Estimates, from a fitted model

# ML-estimated lattice thermal conductivity [W/(m K)]; ML-estimated atomic volume [Å^3]; ML-estimated Debye temperature [K]; ML-estimated formation enthalpy [eV/atom]; ML-estimated coefficient of linear thermal expansion [×10⁻⁶ K⁻¹]
Bi2GaIn | 2.73 34 160 -0.04 6.7
AgZnP | 1.34 17.2 280 -0.18 16.5
TiSiNi2 | 3.64 12.1 370 -0.66 12.3
CeCoAs | 4.76 19.2 280 -0.99 12.1
Bi3Pd [P42/mnm, tetragonal] | 0.87 27 130 -0.18 16.7
Ca0.285Eu0.665Fe4Sb12 | 1.47 23 280 -0.21 13.6
Be9Cr2Sb10 | 11.2 19.7 330 -0.04 9.8
CoSnRu | 3.93 15.5 320 -0.04 10.8